Estimates, from a fitted model

Each compound, then its ML-estimated volume per atom [Å³]
CuYSrSe3 | 24.2
Ce2P2.82B0.18Au (Pnma) | 21.8
SiH2Br2C (P-1) | 20.1
Pt3ZrRb2S6 | 24.0
InScS3 | 22.6
SnAlSrH | 22.6
InMnKF6 | 15.44
ErHS | 14.94
CrSc9B2O18 (P1) | 11.12
Sm3CoGe1.99V0.01 | 22.9
Ag5AlSe4 | 22.2
MoNaAsO6 | 12.72
MoP2H10S3C2O | 12.71
CsGaP2S7 | 26.3
NiGeMo | 13.36
BiRb2KCl6 | 32.9
Mn3Al0.67Ga0.33C | 11.70
Yb3NaTeCl14 | 28.2
Ba6Ag27Ni25 | 17.10
Mg2C4O5 | 10.62
NdNaN4O12 | 12.90
NaYS4O10 | 15.10
AlBrO (Pmmn) | 17.83
Fe2H5C6N5 | 11.90
CuHgC4S4As0.4N3.6 | 19.80
CuH6C10I4N2O2 | 16.40
Cr2Tl4S5 | 23.4
Pb2NiGa9Sm2 | 19.89
TaIrSr2O6 | 12.61
Mo2NiLi2O8 | 11.35
NbSbRh | 18.56
TiH8C2NOCl5 | 14.32